Rough figures, taken from calculations and perturbed at random

The 1NN complex of the As_Si substitutional defect with P substituting for Si in alpha-quartz SiO2 (space group P3221) was studied in approximate HSE06 (remark: the host may rearrange around As_Si–P_Si(0)), where its binding energy (positive if they attract) (Fermi level at mid-gap) equals 0.93 eV.
Within approximate r2SCAN, the -6 state of Mg_Hf with a neighbouring V_Hf in HfO2 (space group Pca21) (polar orthorhombic) (remark: The guest and the vacancy have formal charges of one sign, so they may repel, and be kept together only by the definition) is found to have a rate-limiting migration barrier (along [0 0 1]) of 2.47 eV.
Within approximate HSE06, the nearest-neighbour configuration of an empty In lattice site and one Sn atom in place of a host In atom in In0.5Ga0.5As, with In and Ga in alternate (001) planes (the real alloy is mostly random) (remark: Sn_In–v_In can rearrange into a lower defect; v_In can rearrange into a lower defect) is found to have a binding energy of the pair in charge state 0 of -0.06 eV.
Interstitial Ru carrying total charge +1 in ZrO2 (space group P21/c) (monoclinic, unpaired electrons: 1) was studied in approximate r2SCAN, where its migration enthalpy (within the (1 0 0) plane) equals 2.61 eV.
Within approximate HSE06, a Si_Al substitution beside substitutional Si on the Al sublattice in cubic AlAs is found to have a Fermi-level-dependent binding energy at mid-gap of -0.58 eV.
Within approximate HSE06, Sc on Si's site next to interstitial H in 4H-SiC is found to have a 0/-2 thermodynamic level (from VBM) of 2.55 eV.
S on the O sublattice in the first coordination shell of the Zr_Ga substitutional defect in beta-Ga2O3 was studied in approximate HSE06, where its transition level above valence band (+3/+1) equals 1.81 eV.
The Ti_Mo substitutional defect paired with a vacant S site at nearest-neighbour distance in molybdenite (MoS2) (space group P63/mmc) was studied in approximate HSE06, where its binding energy associated with Ti_Mo(-2) + v_S(0) → Ti_Mo–v_S(-2) equals 0.19 eV.
Within approximate r2SCAN, S_i [+2] in YF3 (space group Pnma) (orthorhombic) is found to have a rate-limiting migration barrier (along [0 1 0]) of 0.97 eV.
Within approximate HSE06, substitutional Y on the Al sublattice in α-Al2O3 (space group R-3c) is found to have a +1/0 level, VBM-referenced of 0.69 eV.
Within approximate HSE06, the Al_In-Mo_In pair in bixbyite In2O3 (space group Ia-3) is found to have a position of the +2/+1 level above the VBM of 2.61 eV.
Within approximate r2SCAN, interstitially diffusing Sn, q = +2 in Si3N4 (β-phase) is found to have a migration barrier (along [0 0 1]) of 0.39 eV.
Within approximate HSE06, a vacancy of O next to interstitial H in zircon, ZrSiO4 is found to have a binding energy for all-neutral constituents of 2.67 eV.
Within approximate r2SCAN, Pd interstitial in charge state +2 in HfZrO4 (space group Pc) (ordered ferroelectric) is found to have a long-range migration barrier (along [1 0 0]) of 1.91 eV.
A complex of Si in place of one In atom and a vacancy on the In site in zinc-blende InP was studied in approximate HSE06 (remark: Si_In–v_In can rearrange into a lower defect; v_In can rearrange into a lower defect), where its equilibrium binding energy at the conduction band's bottom equals 1.05 eV.
Within approximate HSE06, N at a B site beside a B atom occupying a N site in bulk hexagonal BN is found to have an energy lowering upon pairing, B_N(0) + N_B(+1) → B_N–N_B(+1) of 5.23 eV.
Within approximate HSE06, the nearest-neighbour configuration of Zn at a site normally held by Ga and the Sb monovacancy in zinc-blende GaSb (remark: v_Sb can rearrange into a lower defect) is found to have a binding energy (attraction positive) for Zn_Ga(-1) + v_Sb(+1) → Zn_Ga–v_Sb(0) of 0.51 eV.
B_Ga + V_Ga complex carrying total charge -3 in GaN (space group P63mc) (wurtzite) was studied in approximate r2SCAN, where its rate-limiting migration barrier (in all three dimensions) equals 2.56 eV.
Within approximate HSE06, N at a site normally held by O paired with one N atom in place of a host O atom at nearest-neighbour distance in rhombohedral LaAlO3 (space group R-3c) is found to have a pair binding energy for a Fermi level at the conduction band's bottom of 0.04 eV.
A single Sb atom replacing Ge with one Sb atom in place of a host Ge atom as its nearest neighbour in germanium was studied in approximate HSE06, where its transition level for +2/0 relative to the VBM equals 0.73 eV.
Ti substituting Zn and migrating via a Zn vacancy carrying total charge 0 in zinc-blende ZnS was studied in approximate r2SCAN, where its hopping barrier for long-range diffusion (in all three dimensions) equals 0.97 eV.
The O vacancy next to the Na-on-Zn substitution in wurtzite ZnO was studied in approximate HSE06 (remark: a level of Na_Zn may be missing), where its Fermi-level-dependent binding energy at the conduction band's bottom equals -0.08 eV.
Within approximate HSE06, B at a site normally held by Si directly beside a single Te atom replacing Si in silicon is found to have a ε(+1/0) referenced to the valence band edge of 1.45 eV.
Within approximate HSE06, a single B atom replacing Al as a nearest neighbour of Ge occupying one Al site in wurtzite AlN (space group P63mc) is found to have a binding energy (positive if they attract) (B_Al(0) + Ge_Al(-1) → B_Al–Ge_Al(-1)) of 0.71 eV.
Within approximate HSE06, the B_Be-V_O pair in wurtzite BeO (remark: B_Be–v_O(-5) can rearrange into a lower defect; B_Be–v_O(-5) is lower with its parts further apart; some electrons of B_Be–v_O(-5) may be the host's own; B_Be–v_O(-5) may not be converged; B_Be–v_O can rearrange into a lower defect) is found to have a stabilization energy of the pair in B_Be(-3) + v_O(-2) → B_Be–v_O(-5) of 0.34 eV.
Sn_Sc + V_Sc complex in the -2 charge state in Sc2O3 (space group Ia-3) (bixbyite) was studied in approximate HSE06, where its migration barrier (in all three dimensions) equals 2.22 eV.
Substitutional Cu on the Co sublattice diffusing with a Co vacancy in CoSi2 (fluorite-type) was studied in approximate r2SCAN, where its migration barrier (in all three dimensions) equals 2.82 eV.
A vacant O site beside a Sn atom occupying a Ga site in InGaZnO4 (space group P2/m) (an ordered alloy) was studied in approximate HSE06, where its stabilization energy of the pair in Sn_Ga(+1) + v_O(0) → Sn_Ga–v_O(+1) equals 1.18 eV.
Within approximate HSE06, Ca migration by the interstitial mechanism in ZnTe (space group F-43m) (zinc-blende, charge +2) is found to have a migration enthalpy (in all three dimensions) of 1.47 eV.
Within approximate HSE06, Mn_i [0] in Si2N2O (space group Cmc21) (orthorhombic, unpaired electrons: 3) (remark: In HSE06 the form with 5 unpaired electrons is 0.12 eV lower, and its own barrier is 0.47 eV) is found to have a migration barrier (along [0 0 1]) of 0.25 eV.
B on Ga's site next to Be on Ga's site in ZB GaAs was studied in approximate HSE06, where its binding energy (positive if they attract) (B_Ga(0) + Be_Ga(-1) → B_Ga–Be_Ga(-1)) equals 0.11 eV.
Within approximate HSE06, interstitial vanadium diffusion in bulk 2H-WSe2 (2+ charge state, unpaired electrons: 3) (remark: r2SCAN's barrier changed by -0.15 eV from the smaller supercell to the larger, so it may not be converged in the cell's size; In r2SCAN, at the lowest form or the saddle, the supercell's whole layers have slid past each other by 0.3 Å, which one atom in a real crystal can't cause, so the real barrier may differ) is found to have a migration barrier in the (0 0 1) plane of 1.57 eV.